Output of a DFT surrogate for possibly hypothetical materials (not simulated directly):

When CsTl2TaS4 in I-42m is calculated with ML-r²SCAN+rVV10, the me* along c is 1.48 m0.
When Rb2SrZnF6 in I4/mmm is calculated with ML-DFT (r2SCAN), the me* along c is 0.53 m0.
When V3O6(PO4) in P-4m2 is calculated with ML-r²SCAN+rVV10, the me* along c is 16.9 m0.
We ran ML-DFT (r2SCAN) on FePb3Br4F4 in P4mm and found that its me* along c is 3.8 m0.